Predictions of a model fitted to DFT for known or invented materials (not calculations).

| Compound | Symmetry | Functional | Speed of sound (transverse waves) [km s⁻¹] |
|---|---|---|---|
| Sr$_3$NiS$_4$ | Cmmm | ML-r2SCAN+rVV10 | 2.97 |
| Mg2MnO2(LuO3) | Pbam | ML-r2SCAN+U | 3.63 |
| CaY$_3$MnCo$_{17}$ | C2/m | ML-DFT (r2SCAN) | 2.39 |
| Lu$_3$Ni$_2$BrSn$_3$ | P-62m | ML-DFT (r2SCAN) | 1.99 |
| Ru$_2$IrAg | Fm-3m | ML-DFT (r2SCAN) | 2.94 |
| YbHfMn2Sb2As | Cmc21 | ML-DFT (r2SCAN) | 2.16 |
| MgHgTeS | P3m1 | ML-r2SCAN+rVV10 | 1.57 |
| Ti$_2$Hf$_3$C$_4$ | P-3m1 | ML-DFT (r2SCAN) | 3.60 |